Estimated by a model fitted to DFT

- I4/mmm WSi2(110) on Im-3m Li(110): surrogate r²SCAN+rVV10 work of interfacial separation 2.03 J/m^2
- Fd-3m LaRh₂(100) grown on Fm-3m LaBi(100): surrogate r²SCAN+rVV10 work of interfacial separation 1.79 J/m^2
- I4/mmm In(001) grown on R-3m As(0001): surrogate r²SCAN+rVV10 work of interfacial separation 0.5 J/m^2
- Pm-3m VRh₃(100) grown on Fm-3m ZrN(100): surrogate r²SCAN+rVV10 work of interfacial separation 3.26 J/m^2
- R-3m B₆O(0001) grown on Fdd2 PdF₄(010): surrogate r²SCAN+rVV10 work of interfacial separation 6.97 J/m^2
- P6₃/mcm Hf₅Al₃N(0001) grown on Im-3m Ta(100): surrogate r²SCAN+rVV10 work of interfacial separation 4.22 J/m^2
- P6/mmm YSi₂(10-11) grown on P-42₁m BaS₃(101): surrogate r²SCAN+rVV10 (remark: this method failed a lab check: work of separation) work of interfacial separation 0.96 J/m^2
- I4/mmm Pt₂Si(100) grown on P6₃/mmc PdTe(10-11): surrogate r²SCAN+rVV10 work of interfacial separation 2.05 J/m^2
- Cc Cu₂SiS₃(010) grown on Cmcm SnSe(111): surrogate r²SCAN+rVV10 work of interfacial separation 0.39 J/m^2
- P4/mmm NbRu(111) grown on P-4m2 AlInP₂(112) [zincblende (110)]: surrogate r²SCAN+rVV10 (remark: this method failed a lab check: work of separation) work of interfacial separation 2.91 J/m^2
- P6/mmm MgB2(10-10) on C2/m As2Te3(001): surrogate r²SCAN+rVV10 (remark: this method failed a lab check: work of separation) work of interfacial separation 1.47 J/m^2
- P-3m1 Ag₂F(01-11) grown on Fm-3m InTe(110): surrogate r²SCAN+rVV10 work of interfacial separation 1.14 J/m^2